Estimates for ideal, clean interfaces

Within ML-predicted r2SCAN+rVV10, a ScSi (001)/FeB (001) junction is found to have an interface separation energy of 2.77 J/m^2.

Fm-3m TaN(100) on Fm-3m NbC(100) was studied in ML-predicted r2SCAN+rVV10, where its interface separation energy equals 3.91 J/m^2.

Within ML-predicted r2SCAN+rVV10, a PrH2 (110)/Nb3Sn (100) junction is found to have an interface separation energy of 2.06 J/m^2.

a Rh (100)/PdGa (100) junction was studied in ML-predicted r2SCAN+rVV10, where its interface separation energy equals 3.7 J/m^2.